Machine-learning estimates, not calculations

Compound & Symmetry & Case & Method & Migration enthalpy [eV] \\
\hline
ZrO2 & P42/nmc & migration of interstitial tungsten, tetragonal, charge +1 & estimated r2SCAN & 2.07 \\